MnZn2Se4 (No. 8); ML-r2SCAN; bare plasma frequency ωpl: 1.57 eV
Y2InC (No. 194); ML-r²SCAN, from the Fermi surface; mean intraband plasma frequency: 3.48 eV
Zr12Zn3Al (No. 123); ML-r2SCAN; bare plasma frequency ωpl: 3.12 eV
Sc8RhIr2 (C2/m); ML-r2SCAN; bare plasma frequency ωpl: 1.97 eV
Zr2Pd (No. 139); ML-r2SCAN; bare plasma frequency ωpl: 4.69 eV
Cu2Sb (No. 12); ML-r²SCAN+rVV10; bare plasma frequency ωpl: 6.33 eV
Cr2Pt9Au (No. 146); ML-r2SCAN; bare plasma frequency ωpl: 3.53 eV
BaLaNi (C2/m); ML-r²SCAN+rVV10; bare plasma frequency ωpl: 2.49 eV
Sc4Zr2C5 (No. 12); ML-r2SCAN; bare plasma frequency ωpl: 2.09 eV
La2MgIr4Si3 (No. 115); ML-r2SCAN; bare plasma frequency ωpl: 3.61 eV
Zr5IrCu4 (No. 123); ML-r2SCAN; bare plasma frequency ωpl: 3.59 eV
Zr9Ti6S5 (No. 1); ML-r2SCAN; bare plasma frequency ωpl: 1.49 eV
Zr23RuN12 (Pmm2); ML-r2SCAN; bare plasma frequency ωpl: 2.19 eV
Mn3Ga2Al2 (No. 12); ML-r2SCAN; bare plasma frequency ωpl: 2.90 eV
InZn3Al3 (No. 107); ML-r²SCAN, from the Fermi surface; mean intraband plasma frequency: 9.06 eV
Ac3ZnFe2Te9 (No. 164); ML-r²SCAN+U; bare plasma frequency ωpl: 1.99 eV
MnRu3(PO4)4 (Pm); ML-r²SCAN+U; bare plasma frequency ωpl: 0.70 eV
HfZrCu2Ge2 (No. 11); ML-r2SCAN; bare plasma frequency ωpl: 2.73 eV
Ba6Pt2Si (No. 189); ML-r2SCAN; bare plasma frequency ωpl: 1.64 eV
LiTi6N8 (No. 139); ML-r2SCAN; bare plasma frequency ωpl: 3.49 eV
Sr2MnPt4Rh3 (No. 115); ML-r2SCAN; bare plasma frequency ωpl: 2.85 eV
Cu7Zn2Al (No. 38); ML-r2SCAN; bare plasma frequency ωpl: 7.92 eV
ZnGa6Sn2 (No. 12); ML-r2SCAN; bare plasma frequency ωpl: 7.11 eV
FeAg (No. 65); ML-r2SCAN; bare plasma frequency ωpl: 6.40 eV